Output of a DFT surrogate for materials that may not exist (not simulated directly):

P63/mmc Cr2AlC(10-10) on R3c BiFeO3(11-20) by ML-r2SCAN+rVV10 → shortest distance across 1.8 Å